Update: magnesium hydride (MgH) ML-estimated bulk modulus K is 49.2 gigapascals.
Update: LaNb$_{0.98}$Sb$_{0.02}$O$_4$ ML-estimated band gap is 4.07 eV.